Estimated by a model fitted to DFT

Crystal, Space group, Case, Functional, Result
monoclinic HfO2, P21/c, Na on Hf's site next to interstitial N, ML-HSE06 hybrid DFT, "pairing energy (Fermi level at the host's own trapped hole's level, positive if bound) 1.1 eV"
bixbyite In2O3, Ia-3, C on In's site next to N on O's site, surrogate HSE06 hybrid DFT, "pairing energy (C_In• + N_O••• ⇌ (C_In–N_O)••••, positive if bound) 2.02 eV"
zinc-blende gallium phosphide, -, Zn_Ga-Br_P, ML-predicted HSE06 hybrid DFT, "pairing energy (EF at the VBM, positive if bound) 1.09 eV"
monoclinic gallium oxide, -, Zn_Ga-P_O, estimated HSE06 hybrid DFT, "pairing energy (EF at midgap, positive if bound) 1.14 eV"
rutile germanium dioxide, P4_2/mnm, V_Ge-Sr_Ge, ML-predicted HSE06 hybrid DFT, "pairing energy (Sr_Ge′ + V_Ge× ⇌ (Sr_Ge–V_Ge)′, positive if bound) 2.66 eV"
monoclinic IGZO, P2/m, "Na_In-As_Zn, ordered alloy", ML-predicted HSE06 hybrid DFT, "pairing energy (neutral defects, positive if bound) 4.7 eV"
diamond cubic silicon, Fd-3m, Fe_i-C_i, surrogate HSE06 hybrid DFT, "pairing energy (C_i′ + Fe_i× ⇌ (C_i–Fe_i)′, positive if bound) 1.47 eV"
3C-silicon carbide, F-43m, Ni_i-O_C, ML-HSE06 hybrid DFT, "pairing energy (O_C•• + Ni_i× ⇌ (O_C–Ni_i)••, positive if bound) 0.44 eV"
zincite (zinc oxide), -, Mn_i-Li_Zn, ML-estimated HSE06 hybrid DFT, "pairing energy (Li_Zn′ + Mn_i••• ⇌ (Li_Zn–Mn_i)••, positive if bound) 2.5 eV"
molybdenite (molybdenum disulfide), P6_3/mmc, Zr_Mo-Cl_S, ML-estimated HSE06 hybrid DFT, "pairing energy (Cl_S• + Zr_Mo′′ ⇌ (Cl_S–Zr_Mo)′, positive if bound) 1.27 eV"
wurtzite GaN, P63mc, As on Ga's site next to interstitial Cl, estimated HSE06 hybrid DFT, "pairing energy (As_Ga•• + Cl_i• ⇌ (As_Ga–Cl_i)•••, positive if bound) -0.88 eV"
diamond (carbon), -, Ge_C-F_C, ML-HSE06 hybrid DFT, "pairing energy (F_C′ + Ge_C× ⇌ (F_C–Ge_C)′, positive if bound) 3.08 eV"
zinc-blende gallium arsenide, F-43m, Fe_i-Y_Ga, surrogate HSE06 hybrid DFT, "pairing energy (EF at midgap, positive if bound) 0.16 eV"
α-Al2O3, R-3c, La on Al's site next to S on O's site, ML-HSE06 hybrid DFT, "pairing energy (EF at midgap, positive if bound) 0.35 eV"
HfZrO4, Pc, "Mg on Hf's site next to Na on Zr's site, an ordered alloy", ML-HSE06 hybrid DFT, "pairing energy (Mg_Hf′ + Na_Zr′ ⇌ (Mg_Hf–Na_Zr)′′, positive if bound) 0.86 eV"
α-quartz silica, P3_221, Zr_Si-Sb_Si, ML-estimated HSE06 hybrid DFT, "pairing energy (Sb_Si′ + Zr_Si× ⇌ (Sb_Si–Zr_Si)′, positive if bound) 0.58 eV"
zinc-blende ZnSe, F-43m, H_i-P_Se, ML-predicted HSE06 hybrid DFT, "pairing energy (P_Se′ + H_i• ⇌ (P_Se–H_i)×, positive if bound) 1.48 eV"
HfSiO4, I41/amd, Mg on Hf's site next to Zr on Hf's site, estimated HSE06 hybrid DFT, "pairing energy (Mg_Hf′′ + Zr_Hf′ ⇌ (Mg_Hf–Zr_Hf)′′′, positive if bound) -0.63 eV"
rhombohedral LaAlO3, R-3c, W on La's site next to interstitial Cl, ML-predicted HSE06 hybrid DFT, "pairing energy (W_La× + Cl_i′ ⇌ (W_La–Cl_i)′, positive if bound) 1.29 eV"
diamond-cubic Ge, Fd-3m, Ga on Ge's site next to H on Ge's site, ML-HSE06 hybrid DFT, "pairing energy (EF at the CBM, positive if bound) -0.79 eV"
Cu2O, Pn-3m, Ga on Cu's site next to interstitial F, ML-HSE06 hybrid DFT, "pairing energy (EF at midgap, positive if bound) 0.78 eV"
zinc-blende SiGe, F-43m, "O_i-Au_Si, ordered alloy", surrogate HSE06 hybrid DFT, "pairing energy (neutral defects, positive if bound) 0.32 eV"
hexagonal La2O3, P-3m1, Cl on O's site next to interstitial Li, ML-HSE06 hybrid DFT, "pairing energy (Cl_O••• + Li_i• ⇌ (Cl_O–Li_i)••••, positive if bound) -0.19 eV"
hexagonal boron nitride, -, Na_i-Mg_B, ML-HSE06 hybrid DFT, "pairing energy (Mg_B× + Na_i• ⇌ (Mg_B–Na_i)•, positive if bound) 1.33 eV"
sinoite (disilicon dinitride oxide), -, Ti_Si-Te_N, estimated HSE06 hybrid DFT, "pairing energy (EF at the CBM, positive if bound) 0.19 eV"
monoclinic zirconia, P2_1/c, Ti_Zr-Mn_Zr, surrogate HSE06 hybrid DFT, "pairing energy (Mn_Zr•• + Ti_Zr× ⇌ (Mn_Zr–Ti_Zr)••, positive if bound) 0.17 eV"
zinc-blende indium phosphide, F-43m, B_In-As_In, ML-estimated HSE06 hybrid DFT, "pairing energy (neutral defects, positive if bound) 0.13 eV"
wurtzite AlN, P63mc, Ca on Al's site next to Sn on Al's site, ML-estimated HSE06 hybrid DFT, "pairing energy (Ca_Al′ + Sn_Al′ ⇌ (Ca_Al–Sn_Al)′′, positive if bound) -0.23 eV"
2H-WSe2, P63/mmc, Hf on W's site next to Re on W's site, estimated HSE06 hybrid DFT, "pairing energy (neutral defects, positive if bound) 1.42 eV"